# Approximate values from a learned model for real and hypothetical materials

Calculations on KTl2BrF2 [P21/c] with ML-DFT-r2SCAN yield a shear modulus μ of 7 GPa.
Calculations on intermetallic Ca4Zn3Ga [R-3m, rhombohedral] with ML-DFT-r2SCAN yield a shear modulus μ of 27 GPa.
With ML-DFT-r2SCAN, we obtain for TlTaOBr4 [C2] a shear modulus μ of 11 GPa.
Calculations on Mg5Re2N8 (magnesium rhenium nitride) [P-42m, tetragonal] with ML-DFT-r2SCAN yield a shear modulus μ of 44 GPa.
With ML-r2SCAN+rVV10, we obtain for Mg2V2O7 [P1] a shear modulus μ of 45 GPa.
With ML-DFT-r2SCAN, we obtain for FeCoNi2B3Ru2 [Ima2, orthorhombic] a shear modulus μ of 116 GPa.
With ML-DFT-r2SCAN, we obtain for Eu3DySiTe3Ru4 [C2, monoclinic] a shear modulus μ of 37 GPa.
With ML-r2SCAN+rVV10, we obtain for Pb3SnGe4 (lead tin germanide) [Pmm2, orthorhombic] a shear modulus μ of 24 GPa.
With ML-DFT-r2SCAN, we obtain for intermetallic Mg4CoIr2Al [R-3m, rhombohedral] a shear modulus μ of 56 GPa.
With ML-DFT-r2SCAN, we obtain for CsZr3Te2 (cesium zirconium telluride) [P4/nmm, tetragonal] a shear modulus μ of 21 GPa.
With ML-r2SCAN+rVV10, we obtain for VScTeSe [P-4, tetragonal] a shear modulus μ of 34 GPa.
Calculations on TiNb14Sn [P-4] with ML-DFT-r2SCAN yield a shear modulus μ of 34 GPa.
Calculations on intermetallic Ba2Ag [Pnma, orthorhombic] with ML-DFT-PBEsol yield a shear modulus μ of 7 GPa.
With ML-DFT-PBEsol, we obtain for Fe3Cl2 (iron chloride) [I4/mmm, tetragonal] a shear modulus μ of 26 GPa.
With ML-DFT-r2SCAN, we obtain for Ni2Rh2O5 [R-3m] a shear modulus μ of 71 GPa.
With ML-r2SCAN+rVV10, we obtain for MgAs7 [P21/c] a shear modulus μ of 23 GPa.
With ML-DFT-r2SCAN, we obtain for La8ScTi3Os4O24 [P1] a shear modulus μ of 64 GPa.
Calculations on LiSn4Te5 (lithium tin telluride) [I4/mmm, tetragonal] with ML-r2SCAN+rVV10 yield a shear modulus μ of 21 GPa.
Calculations on SrY2P3 (strontium yttrium phosphide) [P-3m1, trigonal] with ML-DFT-r2SCAN yield a shear modulus μ of 38 GPa.
With ML-DFT-r2SCAN, we obtain for ZrNi2Ge2 (zirconium nickel germanide) [P4/nmm, tetragonal] a shear modulus μ of 52 GPa.
Calculations on intermetallic Ti6VIr5 [P6_3mc, hexagonal] with ML-DFT-r2SCAN yield a shear modulus μ of 93 GPa.
Calculations on YNi7O12 (yttrium nickel oxide) [Im-3, cubic] with ML-r2SCAN+U yield a shear modulus μ of 93 GPa.
With ML-DFT-r2SCAN, we obtain for CsScS2O8 [P-1, triclinic] a shear modulus μ of 21 GPa.
With ML-r2SCAN+rVV10, we obtain for Ga2SiTe [Pmc2_1, orthorhombic] a shear modulus μ of 35 GPa.
With ML-DFT-r2SCAN, we obtain for intermetallic Ca6Mn2Cu4Pt5 [Imm2, orthorhombic] a shear modulus μ of 35 GPa.
Calculations on NiSiB2O6 [R-3, rhombohedral] with ML-r2SCAN+U yield a shear modulus μ of 130 GPa.
With ML-DFT (LDA), we obtain for CuSe (copper monoselenide) [Pmmn, orthorhombic] a shear modulus μ of 18 GPa.
With ML-DFT-r2SCAN, we obtain for CdIn4As4Se [R3m] a shear modulus μ of 26 GPa.
Calculations on MgSc3Al9Ag9 [F-43m] with ML-DFT-r2SCAN yield a shear modulus μ of 46 GPa.
Calculations on Ba2SrBeO4 [P1] with ML-DFT-r2SCAN yield a shear modulus μ of 35 GPa.
Calculations on intermetallic YZr2Pt2In3 [Amm2, orthorhombic] with ML-DFT-r2SCAN yield a shear modulus μ of 53 GPa.
Calculations on Mg15Hf16ZrZn32 [P-4m2] with ML-DFT-r2SCAN yield a shear modulus μ of 50 GPa.